Rh(001) on PtCoO2(01−12) (delafossite structure); ML-r²SCAN+rVV10 (remark: this method failed a lab check); interfacial work of separation 2.9 J m-2
rhombohedral FeScTaO5 (R32); ML-r2SCAN meta-GGA; conduction-band effective mass 3 mₑ
fcc Au(111) on a cubic AlAs(110) substrate; ML-r²SCAN+rVV10 (remark: this method failed a lab check); interfacial work of separation 1.3 J m-2
Au3Be deposited on amorphous HfO2; ML-r2SCAN meta-GGA (remark: a learned potential made the glass); unrelaxed Wad 1.9 J m-2
Ga(010) on SrO(001) (rock salt structure); ML-r²SCAN+rVV10 with HSE06 band edges; n-type SBH 2.3 eV
tetragonal Ba3SiO5(110) on top of cubic GaAs(110); ML-r²SCAN+rVV10 with HSE06 band edges; valence band step from GaAs to Ba3SiO5 -1.9 eV
Rb4Mg12Cd3Te19 (Pc), (010) surface; ML-r2SCAN meta-GGA; γ_surf 0.3 J m-2
triclinic C13H14N6O3 (P-1); ML-r²SCAN+rVV10; effective mass of a hole (m*h) 9 mₑ
crystalline AlTiN2 deposited on amorphous ZrO2; ML-r2SCAN meta-GGA (remark: a learned potential made the glass); unrelaxed Wad 2.4 J m-2
a-ZrTiOx (Zr:Ti = 59:41); ML-r²SCAN+rVV10 (remark: a learned potential made the glass); formation energy per atom -3.5 eV/atom
fcc platinum, gold dissolved at low concentration; ML-r2SCAN meta-GGA; E_sol relative to the pure solute element 0.2 eV
monoclinic C7H9AuCl2B (C2/m); ML-r²SCAN+rVV10; effective mass of a hole (m*h) 3 mₑ
SiO2/HfO2 (amorphous, oxide dipole layer with Ba/Li = 75/25); ML-r2SCAN meta-GGA (remark: a learned potential made the glass; this method failed a lab check; the HfO2 is largely crystalline); ΔVt -1.30 V
Zr3In2Fe7 (R-3m); ML-r2SCAN meta-GGA; modulus of rigidity (G) 67 GPa
tetragonal Th2SbHNCl (I-42d); ML-HSE06 hybrid DFT; total (electronic + ionic) dielectric constant 23
cubic lanthanum hafnate (Fd-3m), (111)-oriented surface, from the bulk band edges; ML-HSE06 hybrid DFT; ionization energy 6.4 eV